Q: What does ML-r2SCAN meta-GGA give for CeNiGa (space group Pnma)?
A: The abs((N_↑ − N_↓)/(N_↑ + N_↓)) at E_F is 3 %.

Task: estimate the ML-r2SCAN meta-GGA result for TlY3F10 (space group Fm-3m) (at 300 K).
Answer: percentage of lattice thermal conductivity from wave-like tunnelling 27